# Neural-network predictions

In0.25Al0.75N/Al0.125Ga0.875N on ZnO(0001) | ML-HSE06 + spin-orbit coupling (remark: this method failed a lab check) | electron barrier from the first layer into the second 0.0 eV
InGaAs (In fraction 0.5)/InAlP (In fraction 0.8125) heterostructure, (001) orientation, at the in-plane lattice constant of AlP0.5625Sb0.4375 | ML-HSE06 + spin-orbit coupling (remark: this method failed a lab check) | electron barrier from the first layer into the second 0.5 eV